However they are worded, all statements below give machine-learned estimates of the named method's results, not calculations or measurements. Some random noise has been added.

Property: work of separation; system: N-terminated tungsten carbide-type TaN(10-12) coated with Cu(001), with boron at an areal density of 8.0 nm^-2 at the boundary (remark: this method has passed no lab check, and failed one on pairs that react); estimated r2SCAN+rVV10 value: 2.4 J/m2.
Estimated r2SCAN puts the relaxed work of separation (cost per unit area of detaching the film, with the impurity on the more favourable face) for an overlayer of RuAl(110) on YF3(111) with a sheet density of 3.4e14 hydrogen atoms per cm² at the buried interface (remark: not checked against measurements) at about 0.6 J/m2.
Estimated r2SCAN | Ni(111) on AlN(10-10) with 9.7 fluorine atoms per square nanometre where the two meet (remark: not checked against measurements) | separation energy per unit area (after relaxation, impurity kept on the side that minimizes the energy) | 1.7 J/m2
For the work of adhesion (energy per area to part the interface into relaxed surfaces, leaving the impurity where the energy is lower) for a layer of Cu(111) on a substrate of MoSi-terminated Mo3Si(001) with chromium impurities at 1.2e15 cm⁻² sandwiched between them (remark: not checked against measurements), the estimated r2SCAN value is about 3.17 J/m2.
